Estimates for ideal, clean interfaces

With ML-estimated r2SCAN+rVV10, we obtain for P6/mmm LaGa2(10-12) on I4/mcm RbN3(001) (remark: this method failed a lab check: work of separation) an interfacial work of separation of 0.77 J/m2.
With ML-estimated r2SCAN+rVV10, we obtain for cubic LaAlO3(110) covered by Sr2Nb5O9(001) (remark: this method failed a lab check: work of separation) an interfacial work of separation of 1.38 J/m2.
With ML-estimated r2SCAN+rVV10, we obtain for RbSmO2(0001) covered by CaPtO3(010) an interfacial work of separation of 1.46 J/m2.
Calculations on P63/mmc Zr(10-10) on Pnma HfSi(210) with ML-estimated r2SCAN+rVV10 yield an interfacial work of separation of 3.57 J/m2.
With ML-estimated r2SCAN+rVV10, we obtain for P63/mmc BN(0001) on Pnnm CaCl2(010) an interfacial work of separation of 0.21 J/m2.
With ML-estimated r2SCAN+rVV10, we obtain for BiS2(10-1) covered by LaOCl(001) an interfacial work of separation of 0.4 J/m2.
With ML-estimated r2SCAN+rVV10, we obtain for Zn(0001) on TaC(110) (rock salt structure) (remark: this method has passed no lab check, and failed one on pairs that react) an interfacial work of separation of 2.82 J/m2.
Calculations on Pt3Ge2(001) covered by HfTe3(001) with ML-estimated r2SCAN+rVV10 yield an interfacial work of separation of 0.73 J/m2.
Calculations on RbI(110) covered by TiGa3(112) with ML-estimated r2SCAN+rVV10 (remark: this method failed a lab check: work of separation) yield an interfacial work of separation of 0.34 J/m2.
Calculations on the Zr(0001)/MgF2(100) (rutile type) interface with ML-estimated r2SCAN+rVV10 (remark: this method failed a lab check: a work of adhesion's change between two substrates) yield an interfacial work of separation of 0.86 J/m2.
With ML-estimated r2SCAN+rVV10, we obtain for the Pd(001)/TaN(10−10) (tungsten carbide structure) interface (remark: this method has passed no lab check, and failed one on pairs that react) an interfacial work of separation of 2.45 J/m2.
With ML-estimated r2SCAN+rVV10, we obtain for Au(110) covered by Cu(110) an interfacial work of separation of 2.83 J/m2.
Calculations on the Ir(111)/LaGaO3(010) (orthorhombic perovskite type) interface with ML-estimated r2SCAN+rVV10 (remark: this method failed a lab check: a work of adhesion's change between two substrates) yield an interfacial work of separation of 2.21 J/m2.
With ML-estimated r2SCAN+rVV10, we obtain for Co2Si(001) covered by Th(100) an interfacial work of separation of 3.86 J/m2.
With ML-estimated r2SCAN+rVV10, we obtain for HfSiS(001) covered by HfTe5(010) an interfacial work of separation of 0.25 J/m2.
With ML-estimated r2SCAN+rVV10, we obtain for Si(100) covered by Rh(111) (remark: this method failed a lab check: work of separation) an interfacial work of separation of 3.99 J/m2.